Estimated by a model fitted to DFT

ML-predicted r2SCAN+rVV10 gives Cu2GeTe3(101) on top of Ge2As2Te5(0001) (remark: this method failed a lab check: work of separation) an interfacial work of separation of 0.5 J m⁻². ML-predicted r2SCAN+rVV10 gives Pb(111) on top of NiSi(111) an interfacial work of separation of 2.1 J m⁻². ML-predicted r2SCAN+rVV10 predicts that R-3m RbTmS2(10-14) on P21 Te2O5(001) has an interfacial work of separation of 0.7 J m⁻². ML-predicted r2SCAN+rVV10 gives IrO2(100) on top of Mo3B2(100) an interfacial work of separation of 4.3 J m⁻². ML-predicted r2SCAN+rVV10 predicts that PtIn2(111) on top of Ti4O5(101) has an interfacial work of separation of 2.5 J m⁻². ML-predicted r2SCAN+rVV10 gives WN(10-12) on top of InP(110) (remark: this method failed a lab check: work of separation) an interfacial work of separation of 2.8 J m⁻². ML-predicted r2SCAN+rVV10 gives NbO(100) on top of PtSn(10-10) an interfacial work of separation of 2.2 J m⁻². ML-predicted r2SCAN+rVV10 gives MnAl(001) on top of AgScSe2(10-10) (remark: this method failed a lab check: work of separation) an interfacial work of separation of 1.8 J m⁻². ML-predicted r2SCAN+rVV10 gives Pm-3m NbIr3(100) on Fm-3m Na2S(111) (remark: this method failed a lab check: work of separation) an interfacial work of separation of 0.8 J m⁻². ML-predicted r2SCAN+rVV10 gives a RuAl(110)/Al2SiO5(001) stack (remark: this method failed a lab check: a work of adhesion's change between two substrates) an interfacial work of separation of 1.2 J m⁻². ML-predicted r2SCAN+rVV10 predicts that C2/m CoGe(100) on P-3m1 Tm2O2S(0001) (remark: this method failed a lab check: work of separation) has an interfacial work of separation of 1.3 J m⁻². ML-predicted r2SCAN+rVV10 predicts that Bi2GeO5(100) on top of K2Se3(010) has an interfacial work of separation of 0.8 J m⁻².